| Crystal | Symmetry | System | Functional | Remark | Result |
|---|---|---|---|---|---|
| Al(001)/baddeleyite-type ZrO$_2$(111) | - | - | ML-r2SCAN+rVV10 with HSE06 band edges | - | Schottky barrier Φ$_n$ 1.0 eV |
| GaP$_{0.1875}$As$_{0.8125}$/AlP on a (110) AlAs$_{0.625}$Sb$_{0.375}$ substrate | - | - | ML-HSE06 with spin–orbit coupling | this method failed a lab check | VBO (GaAs$_{0.8125}$P$_{0.1875}$ − AlP) 0.8 eV |
| monoclinic Sr$_2$GaPbN | P2$_1$/m | - | ML-r2SCAN+rVV10 | - | heat of formation -0.8 eV/atom |
| amorphous As94Ti6 oxynitride with 7% N | - | - | ML-HSE | a learned potential made the glass | predicted energy gap including band tails 3.8 eV |
| ZnFe2S4 | Ama2 | (131) surface | ML-r²SCAN | - | r²SCAN ΔE$_{ads}$(Cl) -0.2 eV |
| monoclinic Hf$_4$PSe$_5$ | C2/m | - | ML-r²SCAN | without LO-TO splitting | ω$_{max}$(Γ) 338 cm^-1 |
| trigonal LaY$_2$CN$_2$ | P$\bar{3}$m1 | - | ML-r²SCAN | - | bulk modulus B 139 GPa |
| tetragonal HfCuAu | P4/nmm | neutral vacant Au site, Au-rich | ML-r²SCAN | - | defect formation energy 1.9 eV |
| monoclinic ZnGa$_4$O$_7$ (021) surface | C2/c | from the bulk band edges | ML-r²SCAN | - | ionization potential 7.8 eV |
| ZnInPSe | R3m | (11-20) surface, from the bulk band edges | ML-r2SCAN+rVV10 | - | ionization potential 5.5 eV |
| triclinic Ca$_2$MgAg$_3$Se$_3$O$_{13}$ | P1 | - | ML-r2SCAN+U | - | predicted bandgap 0.3 eV |
| tetragonal Ir$_3$Si(001)/orthorhombic GeAsSe(001) junction | - | - | ML-r2SCAN+rVV10 | this method failed a lab check | interface separation energy 2.1 J m-2 |
| glassy Ge$_{28}$In$_{25}$S$_{47}$ | - | - | ML-r²SCAN | a learned potential made the glass | static dielectric constant ε$_0$ 23 |
| MgAs2W2O11 | P2/c | (010) surface | ML-r2SCAN+U+rVV10 | - | ionization potential 7.6 eV |
| Ir(001)/CaO(110) | - | - | ML-r2SCAN+rVV10 with HSE06 band edges | - | Schottky barrier Φ$_n$ 2.5 eV |
| monolayer MoS2 on PtTe | - | - | ML-r2SCAN+rVV10 | - | work of separation without relaxation 0.3 J m-2 |